Learned estimates of DFT results for real and hypothetical materials (not first-principles results).

Calculations on LiMoO2 (lithium molybdenum oxide) (Fd-3m) with ML-r²SCAN+U (remark: without LO-TO splitting) yield a highest zone-center phonon frequency of 591 cm⁻¹.

With ML-r²SCAN+U, we obtain for Ba9Ca3La4Ga8O30 (Pmmn) (remark: without LO-TO splitting) a highest zone-center phonon frequency of 757 cm⁻¹.

Calculations on CsScO2 (cesium scandium oxide) (P-1) with ML-r²SCANh (remark: without LO-TO splitting) yield a highest zone-center phonon frequency of 697 cm⁻¹.

With ML-DFT (r2SCAN), we obtain for Ni3Bi (Fm-3m) (remark: without LO-TO splitting) a highest zone-center phonon frequency of 215 cm⁻¹.

With ML-r²SCAN+rVV10, we obtain for Ac3AlTe6 (actinium aluminum telluride) (I-43m) (remark: without LO-TO splitting) a highest zone-center phonon frequency of 292 cm⁻¹.

With ML-r²SCANh, we obtain for Hf2CuPbO6 (hafnium copper lead oxide) (P-1) (remark: without LO-TO splitting) a highest zone-center phonon frequency of 757 cm⁻¹.

Calculations on Ni2GaSb (nickel gallium antimonide) (Pmn21) with ML-DFT (r2SCAN) (remark: without LO-TO splitting) yield a highest zone-center phonon frequency of 263 cm⁻¹.

Calculations on AgGa(SeO3)2 (Pnma) with ML-DFT (r2SCAN) (remark: without LO-TO splitting) yield a highest zone-center phonon frequency of 862 cm⁻¹.

Calculations on KLaTa2Nb2O12 (P-3c1) with ML-DFT (r2SCAN) (remark: without LO-TO splitting) yield a highest zone-center phonon frequency of 861 cm⁻¹.

Calculations on AlInAgTe4Rh3 (P4/mmm) with ML-DFT (r2SCAN) (remark: without LO-TO splitting) yield a highest zone-center phonon frequency of 311 cm⁻¹.

With ML-PBE0, we obtain for Sm2Pt2O7 (samarium platinum oxide) (Fd-3m) (remark: without LO-TO splitting) a highest zone-center phonon frequency of 682 cm⁻¹.

With ML-DFT (r2SCAN), we obtain for Tl2MoO4 (thallium(I) molybdate) (C2/m) (remark: without LO-TO splitting) a highest zone-center phonon frequency of 879 cm⁻¹.

With ML-DFT (r2SCAN), we obtain for Be6Zn3In2S12 (beryllium zinc indium sulfide) (P-1) (remark: without LO-TO splitting) a highest zone-center phonon frequency of 616 cm⁻¹.

With ML-DFT (r2SCAN), we obtain for Rb2S2O3·H2O (C2/m) (remark: without LO-TO splitting) a highest zone-center phonon frequency of 3630 cm⁻¹.

With ML-DFT (r2SCAN), we obtain for Ba3AlAg3Ge3Au (I4mm) (remark: without LO-TO splitting) a highest zone-center phonon frequency of 250 cm⁻¹.

With ML-DFT (r2SCAN), we obtain for Pr2ScGaO6 (praseodymium scandium gallium oxide) (P21/c) (remark: without LO-TO splitting) a highest zone-center phonon frequency of 670 cm⁻¹.

Calculations on BaCa2S3 (barium calcium sulfide) (P-3m1) with ML-r²SCAN+rVV10 (remark: without LO-TO splitting) yield a highest zone-center phonon frequency of 305 cm⁻¹.

With ML-r²SCAN+rVV10, we obtain for NiSeS (P213) (remark: without LO-TO splitting) a highest zone-center phonon frequency of 373 cm⁻¹.

With ML-DFT (r2SCAN), we obtain for LiBO2 (lithium metaborate) (I41/amd) (remark: without LO-TO splitting) a highest zone-center phonon frequency of 1271 cm⁻¹.

Calculations on the Y-Mg-Co compound Y2MgCo2 (P4/mbm) with ML-DFT (r2SCAN) (remark: without LO-TO splitting) yield a highest zone-center phonon frequency of 258 cm⁻¹.

Calculations on CrPO4 (chromic phosphate) (Pna21) with ML-r²SCAN+U (remark: without LO-TO splitting) yield a highest zone-center phonon frequency of 1196 cm⁻¹.

With ML-r²SCAN+U, we obtain for Sr2CoPoO6 (P21/c) (remark: without LO-TO splitting) a highest zone-center phonon frequency of 630 cm⁻¹.

With ML-DFT (r2SCAN), we obtain for K2GeF6 (potassium fluorogermanate) (P-3m1) (remark: without LO-TO splitting) a highest zone-center phonon frequency of 613 cm⁻¹.

Calculations on SrYGe4N7 (P63mc) with ML-DFT (r2SCAN) (remark: without LO-TO splitting) yield a highest zone-center phonon frequency of 903 cm⁻¹.

Calculations on CsKLiInF6 (P21/c) with ML-DFT (r2SCAN) (remark: without LO-TO splitting) yield a highest zone-center phonon frequency of 547 cm⁻¹.

Calculations on Rb2WO3(TeO3) (P-43m) with ML-DFT (r2SCAN) (remark: without LO-TO splitting) yield a highest zone-center phonon frequency of 924 cm⁻¹.

With ML-DFT (r2SCAN), we obtain for SrLuAlFe2P3 (Pnma) (remark: without LO-TO splitting) a highest zone-center phonon frequency of 415 cm⁻¹.

With ML-DFT (r2SCAN), we obtain for the Sr-V-Pt compound Sr2V5Pt5 (P-43m) (remark: without LO-TO splitting) a highest zone-center phonon frequency of 279 cm⁻¹.

Calculations on Mg32V7MoO40 (magnesium vanadium molybdenum oxide) (P4/m) with ML-r²SCAN+U (remark: without LO-TO splitting) yield a highest zone-center phonon frequency of 651 cm⁻¹.

Calculations on CsH4F5 (I41/a) with ML-DFT (r2SCAN) (remark: without LO-TO splitting) yield a highest zone-center phonon frequency of 2762 cm⁻¹.

With ML-r²SCAN+U+rVV10, we obtain for Bi2FeO(SeO3)2Cl3 (P21/m) (remark: without LO-TO splitting) a highest zone-center phonon frequency of 824 cm⁻¹.

With ML-r²SCAN+rVV10, we obtain for Be5Te4S (R3m) (remark: without LO-TO splitting) a highest zone-center phonon frequency of 609 cm⁻¹.